* Ho6Ir5 in No. 71, V_Ho^{0} center, holmium chemical potential at its upper limit: ML-r²SCAN energy of formation 3.31 eV
* scandium(III) telluride in No. 166: ML-r²SCAN K0 21.1 GPa
* Ca3Mg5Si8O24 in No. 1: ML-r²SCAN optical dielectric constant 2.74
* tellurium in No. 64, palladium dissolved at low concentration: ML-r²SCAN+rVV10 heat of solution with respect to the pure elemental solute -0.40 eV
* RaCoO3 in No. 194: ML-r²SCAN+U effective mass of a hole (m*h) 2.98 m₀
* AlB2-type YSi2 (11-20)/TaON (11-1): ML-r²SCAN+rVV10 (remark: this method failed a lab check) separation work 1.26 J m-2
* NaHf2BO2 in No. 164: ML-r²SCAN predicted bandgap 0.00 eV
* Sr2AgTe3 in No. 63, strontium vacancy migration, path: the easiest: ML-r²SCAN+rVV10 on a learned potential's paths diffusion energy barrier 0.90 eV
* LuCd2 in No. 191: ML-r²SCAN K0 67 GPa
* ScZnGa5 in No. 123: ML-r²SCAN plasma frequency 6.62 eV
* CuZn2AlS4 in No. 121, Cd_Zn center: ML-r²SCAN with HSE06 band edges (remark: further charges may be stable) charge-state transition level (1+/0) referenced to the VBM 0.01 eV
* strontium lutetium oxide(001) slab in No. 62: an ML model of the study of adsorption in HSE06+D4 (starting from r²SCAN's structures) ΔE_H* (HSE06+D4) 0.65 eV